| formula | space group | system | method | remark | result |
|---|---|---|---|---|---|
| Sr2TiSnO6 | #9 | - | ML-r2SCAN | - | static dielectric constant κ 34.2 |
| ZnSe | #19 | (010) face, from the bulk band edges | ML-r2SCAN+rVV10 | - | VBM depth below vacuum 5.97 eV |
| NiWSiO6 | P1 | - | ML-r2SCAN+U and HSE06 | - | static dielectric constant κ 13.9 |
| Y4Zr7Se4S2 | I4mm | - | ML-r2SCAN | - | E_form -1.35 eV/atom |
| GaMo3N5 | #166 | (0001) face | ML-r2SCAN | - | specific surface energy 0.86 J m⁻² |
| Tl2MnO4 | #139 | - | ML-HSE06 | - | high-frequency relative permittivity 7.02 |
| LaAlO3/Ba0.5Pb0.5Hf0.25Ge0.75O3 on K0.5Ag0.5TaO3(001) | - | - | an ML model of a dielectric-dependent hybrid + spin-orbit coupling | this method failed a lab check | barrier height for holes going from LaAlO3 to Ba0.5Pb0.5Hf0.25Ge0.75O3 -0.43 eV |
| BaCa2Zn3Br8Cl4 | #63 | - | ML-r2SCAN+rVV10 | - | effective mass of electrons 0.43 m₀ |
| glassy Ge–Se–S (15 at.% Ge, 54 at.% Se and 31 at.% S) | - | - | ML-r2SCAN+rVV10 | a learned potential made the glass | gravimetric density 3.53 g/cc |
| Ac4FeAl3O12 | #229 | - | ML-HSE06 | - | estimated band gap 3.87 eV |
| glassy Ga–Sb–Se–S (62 at.% Ga, 20 at.% Sb, 6 at.% Se and 12 at.% S) | - | - | an ML model of a learned potential | - | specific mass 4.89 g/cc |
| VMoO5F | #2 | (01-1) face | ML-r2SCAN+U | - | VBM depth below vacuum 8.77 eV |
| glassy Ge–As–Sb (72 at.% Ge, 6 at.% As and 22 at.% Sb) | - | - | an ML model of a learned potential | - | specific mass 5.18 g/cc |
| periclase (MgO) | - | vanadium on the magnesium site | ML-r2SCAN with HSE06 band edges | further charges may be stable | (+1/0) donor level above the valence band 4.26 eV |
| LaMgRu | #189 | - | ML-r2SCAN | - | G 25.6 GPa |
| Rh (001)/S-terminated 211 MAX-structured Ti2SC (0001) | - | - | ML-r2SCAN+rVV10 | this method failed a lab check | work of interfacial separation per unit area 2.86 J m⁻² |
| NaSmSe2 | R-3m | Se vacancy | ML-DD-RSH-CAM | further charges may be stable; 4f levels left out | (+1/0) donor level above the valence band 2.77 eV |
| KNbMoSe2S4 | P63/mmc | F on Se's site | ML-r2SCAN with HSE06 band edges | further charges may be stable | acceptor ionization energy (0/-1) 1.28 eV |
| tantalum in palladium at 850 K | - | - | ML-r2SCAN | - | ΔG_seg at grain boundaries -0.03 eV |
| KRbCa2Lu2Si2O8F4 | P21 | (100) surface | ML-r2SCAN | - | specific surface energy 0.72 J m⁻² |
| cubic Ca4Al6O13 (100) contacted by cubic Ir (100) | - | - | ML-r2SCAN+rVV10 with HSE06 band edges | this method failed a lab check | n-SBH 2.67 eV |
| Pb3ZrTi2O9 | Pmm2 | interstitial H, in the growth that favours it most | ML-r2SCAN with HSE06 band edges | further charges may be stable | energy of defect formation with the Fermi level at the gap centre 0.64 eV |
| GaSeBr7 | #7 | - | ML-HSEsol | - | high-frequency relative permittivity 3.90 |
| Ca2BiO2(PO4) | #36 | interstitial oxygen | ML-HSE06 | further charges may be stable | (+1/0) donor level above the valence band 0.50 eV |
| perovskite CeFeO3 | - | (211) face, from the bulk band edges | ML-r2SCAN+U | - | VBM depth below vacuum 4.58 eV |
| MgTi5O8 | #119 | - | ML-HSE06 | - | high-frequency relative permittivity 5.64 |
| amorphous Co45Fe29B17Al9 | - | - | ML-r2SCAN | a learned potential made the glass | E_form -0.04 eV/atom |
| Nb2MoO6 | #136 | - | ML-r2SCAN+U | - | effective mass of electrons 1.23 m₀ |
| Li7Hf3HCl20 | #115 | - | ML-r2SCAN+rVV10 | - | estimated band gap 4.05 eV |
| Hf2TaC | #164 | - | ML-r2SCAN | - | bare plasma frequency ω_pl 4.38 eV |
| AlxGa1−xAs (x = 0.5625)/GaAs1−xPx (x = 0.1875) heterojunction on GaAs(001) | - | - | ML-HSE06 + spin-orbit coupling | this method failed a lab check | barrier height for electrons going from Al0.5625Ga0.4375As to GaAs0.8125P0.1875 -0.23 eV |
| La4Ga2Se9 | #165 | - | ML-r2SCAN+rVV10 | - | mean linear CTE at 300 K 9.8 ×10⁻⁶ K⁻¹ |